Estimates for ideal, clean interfaces

YOF(0001) covered by ZnV2O6(201) was studied in surrogate r2SCAN+rVV10, where its work of separation W_sep equals 0.61 J/m^2.